Machine-learning estimates, not calculations

Q: What does estimated r2SCAN+rVV10 give for hexagonal La(0001) deposited on rhombohedral RbHoO$_2$(10$\bar{1}$1) (remark: this method failed a lab check: work of separation)?
A: The work of separation is 1.06 J m-2.

Q: What does estimated r2SCAN+rVV10 give for hexagonal YGa$_2$(10$\bar{1}$1) deposited on hexagonal SrP(10$\bar{1}$0) (remark: this method failed a lab check: work of separation)?
A: The work of separation is 1.52 J m-2.

Task: estimate the estimated r2SCAN+rVV10 result for tetragonal Ni$_3$P(100) deposited on β-BeO$_2$H$_2$(001) (remark: this method failed a lab check: work of separation).
Answer: work of separation 0.79 J m-2

Task: estimate the estimated r2SCAN+rVV10 result for chalcopyrite AgAlTe$_2$(110) deposited on β-TeO$_3$(11$\bar{2}$0).
Answer: work of separation 2.28 J m-2

Task: estimate the estimated r2SCAN+rVV10 result for Fm-3m TiC(100) on P-3m1 CaMg2As2(0001) (remark: this method failed a lab check: work of separation).
Answer: work of separation 1.12 J m-2

Q: What does estimated r2SCAN+rVV10 give for the interface between Ce(001) and Ga$_2$O$_3$(100) (β-gallia structure) (remark: this method failed a lab check: a work of adhesion's change between two substrates)?
A: The work of separation is 1.56 J m-2.

Task: estimate the estimated r2SCAN+rVV10 result for bcc Ta(110) deposited on tetragonal CoSn$_2$(110).
Answer: work of separation 3.28 J m-2

Q: What does estimated r2SCAN+rVV10 give for fcc Pd(100) deposited on cubic GeTe(100) (remark: this method failed a lab check: work of separation)?
A: The work of separation is 2.85 J m-2.

Q: What does estimated r2SCAN+rVV10 give for I4/mmm OsAl2(101) on Pbcn Rh2S3(010)?
A: The work of separation is 2.68 J m-2.

Task: estimate the estimated r2SCAN+rVV10 result for cubic Ir(110) deposited on α-Mg$_3$Sb$_2$(10$\bar{1}$1) (remark: this method failed a lab check: work of separation).
Answer: work of separation 2.99 J m-2

Q: What does estimated r2SCAN+rVV10 give for cubic LaRh$_2$(110) deposited on cubic GaSb(110) (remark: this method failed a lab check: work of separation)?
A: The work of separation is 2.28 J m-2.

Task: estimate the estimated r2SCAN+rVV10 result for Im-3m Ta(100) on C2/m Sr2Ru3O10(100).
Answer: work of separation 3.98 J m-2

Task: estimate the estimated r2SCAN+rVV10 result for cubic CsAu(110) deposited on trigonal SrMg$_2$Bi$_2$(0001).
Answer: work of separation 0.66 J m-2

Q: What does estimated r2SCAN+rVV10 give for P63/mmc PdTe(10-10) on Pnma TiB(101)?
A: The work of separation is 3.22 J m-2.

Task: estimate the estimated r2SCAN+rVV10 result for AlB2-type ThNi$_2$(0001) deposited on cubic BeS(100) (remark: this method failed a lab check: work of separation).
Answer: work of separation 1.98 J m-2

Task: estimate the estimated r2SCAN+rVV10 result for rhombohedral Bi$_4$Se$_3$(0001) deposited on ε-GaSe(0001) (remark: this method failed a lab check: work of separation).
Answer: work of separation 0.25 J m-2

Q: What does estimated r2SCAN+rVV10 give for the interface between Tl(0001) and CoSi$_2$(110) (fluorite structure) (remark: this method has passed no lab check, and failed one on pairs that react)?
A: The work of separation is 1.45 J m-2.

Task: estimate the estimated r2SCAN+rVV10 result for cubic ZrRu(110) deposited on cubic LiBr(110) (remark: this method failed a lab check: work of separation).
Answer: work of separation 0.88 J m-2

Q: What does estimated r2SCAN+rVV10 give for bcc W(100) deposited on hexagonal Ti$_5$Si$_3$(10$\bar{1}$0)?
A: The work of separation is 5.08 J m-2.

Q: What does estimated r2SCAN+rVV10 give for cubic CrN(100) deposited on rhombohedral GeTe(11$\bar{2}$0)?
A: The work of separation is 0.87 J m-2.

Task: estimate the estimated r2SCAN+rVV10 result for C15 ZrW$_2$(111) deposited on rhombohedral Ti$_5$Al$_2$C$_3$(0001).
Answer: work of separation 5.61 J m-2

Q: What does estimated r2SCAN+rVV10 give for orthorhombic YSi(111) deposited on cubic RuAl(100)?
A: The work of separation is 5.05 J m-2.

Q: What does estimated r2SCAN+rVV10 give for cubic V$_3$Si(111) deposited on trigonal Pd$_3$P$_2$S$_8$(0001) (remark: this method failed a lab check: work of separation)?
A: The work of separation is 3.27 J m-2.

Q: What does estimated r2SCAN+rVV10 give for P6/mmm CoSn(20-21) on P63/mmc Ti2InN(0001)?
A: The work of separation is 3.99 J m-2.